Estimates, from a fitted model

Columns: ML-estimated lattice constant a [Å]; ML-estimated thermal conductivity κ [W/m·K]; ML-estimated θ_D [K]; ML-estimated enthalpy of formation from the elements [eV/atom]
MnTe3O8 (Ia-3), 9.07, 2.4, 340, -1.32
K₂V₂NiO₇ (P4₂/mnm), 7.34, 2.1, 350, -2.23
Eu2Pd2O7 (Fd-3m), 9.94, 5.4, 400, -1.88
Nd₁.₂Pr₀.₈Cu₂Sn (P4/mbm), 7.12, 12, 240, -0.52
SmPtP₂ (I4/mmm), 4.041, 10, 300, -1.15
Pb0.97Eu0.03Te (Fm-3m), 6.61, 1.8, 170, -0.40
NbTi₂Ga (Pm3̄n), 5.391, 15, 340, -0.36
Ho₂TiAl (Fm3̄m), 5.349, 10, 240, -0.28
As₂CdN₄ (R3̄m), 8.02, 9, 390, 0.22
YAgAu₂ (Fm3̄m), 6.67, 41, 190, -0.59
Cs₂NaIrC₆N₆ (Fm3̄m), 10.30, 1.6, 200, -0.25
SmPSe₄ (I4₁/amd), 9.90, 1.5, 200, -1.01
Ta₀.₄₁Zr₀.₅₉Co₂ (Fd3̄m), 7.17, 11, 370, -0.32
TbFe₄Si₁₂ (Im3̄), 7.61, 6.5, 660, -0.36